Machine-learning estimates, not calculations

When Co migration by the interstitial mechanism in CdTe [F-43m] (zinc-blende, charge +1) is calculated with ML-estimated r²SCAN, the migration barrier is 0.56 eV.
When interstitial As (As_i) diffusion in rock-salt magnesium oxide (singly positive) is calculated with ML-r²SCAN, the migration barrier is 1.08 eV.
We ran ML-predicted r²SCAN on vanadium migration by the interstitial mechanism in ZrO2 [P42/nmc] (tetragonal, charge +2) and found that its migration barrier is 2.3 eV.
We ran estimated HSE on interstitial K (K_i) diffusion in hexagonal boron nitride (singly positive) and found that its migration barrier is 0.3 eV.
We ran estimated r²SCAN on interstitial Si (Si_i) diffusion in monoclinic hafnium oxide (net charge 0) and found that its migration barrier is 2.32 eV.
We ran ML-estimated HSE on W migration by the interstitial mechanism in Ga2O3 [C2/m] (β-phase, charge +4) and found that its migration barrier is 1.51 eV.
We ran estimated r²SCAN on Cr migration by the interstitial mechanism in TiO2 [I41/amd] (anatase, charge +2) and found that its migration barrier is 0.91 eV.
We ran ML-predicted HSE on As-vacancy-assisted migration of As-site Se in zinc-blende aluminum arsenide (doubly positive) and found that its migration barrier is 2.97 eV.